{"compound": "Ag (001)/orthorhombic perovskite-type NaTaO3 (010)", "method": "ML-r2SCAN+rVV10 with HSE06 band edges", "barrier height Φ_Bn [eV]": 0.6}